Estimated by a model fitted to DFT

{"compound": "film of Al (110) on GeAsSe (001)", "method": "ML-estimated r2SCAN+rVV10", "remark": "this method failed a lab check: work of separation", "ideal work of separation (W_sep) [J/m^2]": 0.51}
{"compound": "film of TiO₂ (110) [P4₂/mnm] on Sr₂PdO₃ (001)", "method": "ML-estimated r2SCAN+rVV10", "ideal work of separation (W_sep) [J/m^2]": 0.78}
{"compound": "film of TiC (100) on Rh₂S₃ (100)", "method": "ML-estimated r2SCAN+rVV10", "remark": "this method failed a lab check: work of separation", "ideal work of separation (W_sep) [J/m^2]": 1.67}
{"compound": "Immm V3B4(001) on Pm-3m LaMg(100)", "method": "ML-estimated r2SCAN+rVV10", "ideal work of separation (W_sep) [J/m^2]": 2.43}
{"compound": "film of FeB (110) on CaCl₂ (100)", "method": "ML-estimated r2SCAN+rVV10", "remark": "this method failed a lab check: work of separation", "ideal work of separation (W_sep) [J/m^2]": 0.54}
{"compound": "film of ZrSi₂ (010) on B₆O (01-12)", "method": "ML-estimated r2SCAN+rVV10", "remark": "this method failed a lab check: work of separation", "ideal work of separation (W_sep) [J/m^2]": 3.76}
{"compound": "Fm-3m Cu(111) on F-43m YNiSb(100)", "method": "ML-estimated r2SCAN+rVV10", "remark": "this method failed a lab check: work of separation", "ideal work of separation (W_sep) [J/m^2]": 2.17}
{"compound": "film of Cu₆Sn₅ (110) on TiRe (100)", "method": "ML-estimated r2SCAN+rVV10", "ideal work of separation (W_sep) [J/m^2]": 3.71}
{"compound": "film of LaCd (111) on MgBr₂ (0001)", "method": "ML-estimated r2SCAN+rVV10", "remark": "this method failed a lab check: work of separation", "ideal work of separation (W_sep) [J/m^2]": 0.44}
{"compound": "La (001) deposited on fluorite-type NiSi₂ (111)", "method": "ML-estimated r2SCAN+rVV10", "remark": "this method has passed no lab check, and failed one on pairs that react", "separation work [J/m^2]": 2.95}
{"compound": "P-3m1 Sm2O2S(0001) on Cmcm KCuO2(010)", "method": "ML-estimated r2SCAN+rVV10", "ideal work of separation (W_sep) [J/m^2]": 0.18}
{"compound": "film of HfC (100) on Ni₂Si (100)", "method": "ML-estimated r2SCAN+rVV10", "ideal work of separation (W_sep) [J/m^2]": 3.5}